| formula | method | remark | estimated optical band gap (Tauc) [eV] |
|---|---|---|---|
| melt-quenched amorphous W0.63La0.26Mg0.11O2.39 | ML-r2SCAN with HSE06's shift | a learned potential made the glass; this method failed a lab check | 4.39 |
| a-Bi0.62P0.38 | ML-r2SCAN with HSE06's shift | a learned potential made the glass; this method failed a lab check | 0.68 |
| melt-quenched amorphous Si0.71K0.25P0.04O1.645 | ML-r2SCAN with HSE06's shift | a learned potential made the glass; this method failed a lab check | 6.49 |
| melt-quenched amorphous La0.09Sb0.46Te0.45 | ML-r2SCAN with HSE06's shift | a learned potential made the glass; this method failed a lab check | 0.63 |
| melt-quenched amorphous Zr0.65Ba0.18In0.17O1.735 | ML-r2SCAN with HSE06's shift | a learned potential made the glass; this method failed a lab check | 4.90 |
| a-(In2O3)0.216(SnO2)0.419(Ta2O5)0.135(ZnO)0.23 | ML-r2SCAN with HSE06's shift | a learned potential made the glass; this method failed a lab check | 3.11 |
| amorphous Zr91Pb9 oxide | ML-r2SCAN with HSE06's shift | a learned potential made the glass; this method failed a lab check | 4.56 |
| melt-quenched amorphous SiAlZrOxNy (Si:Al:Zr = 68:20:12, O:N = 36:64) | ML-r2SCAN with HSE06's shift | a learned potential made the glass; this method failed a lab check | 3.72 |